At the ML-r2SCAN level, amorphous Hf65Ge35 oxide (remark: a learned potential made the glass) shows a static dielectric constant of 14.

At the ML-r2SCAN level, glassy 88.9GeO$_{2}$–11.1Nb$_{2}$O$_{5}$ (mol%) (remark: a learned potential made the glass) shows a static dielectric constant of 7.4.

At the ML-r2SCAN level, glassy 59.9MgO–27.4In$_{2}$O$_{3}$–12.7ZnO (mol%) (remark: a learned potential made the glass) shows a static dielectric constant of 13.

According to ML-r2SCAN, amorphous Ge33B26Ti23Si18 oxide (remark: a learned potential made the glass) has a static dielectric constant of 6.4.

According to ML-r2SCAN, glassy 43.9Nb$_{2}$O$_{5}$–44.6TiO$_{2}$–11.5ZrO$_{2}$ (mol%) (remark: a learned potential made the glass) has a static dielectric constant of 26.

According to ML-r2SCAN, glassy 67La$_{2}$O$_{3}$–16.5Lu$_{2}$O$_{3}$–16.5ZrO$_{2}$ (mol%) (remark: a learned potential made the glass) has a static dielectric constant of 24.

According to ML-r2SCAN, glassy 67ZrO$_{2}$–29GeO$_{2}$–4SiO$_{2}$ (mol%) (remark: a learned potential made the glass) has a static dielectric constant of 17.

According to ML-r2SCAN, glassy 38In$_{2}$O$_{3}$–45SnO$_{2}$–17.1Nb$_{2}$O$_{5}$ (mol%) (remark: a learned potential made the glass) has a static dielectric constant of 17.

According to ML-r2SCAN, amorphous Ga31Zn31Sb27Si11 oxide (remark: a learned potential made the glass) has a static dielectric constant of 12.

At the ML-r2SCAN level, amorphous Hf56B17Ge14Zr13 oxide (remark: a learned potential made the glass) shows a static dielectric constant of 15.

According to ML-r2SCAN, glassy Hf$_{0.51}$Zr$_{0.31}$Si$_{0.18}$O$_{1.581}$N$_{0.279}$ (remark: a learned potential made the glass) has a static dielectric constant of 19.

At the ML-r2SCAN level, glassy Si$_{91}$Zr$_{9}$ (density 2.266 g/cm³) (remark: a learned potential made the glass) shows a static dielectric constant of 18.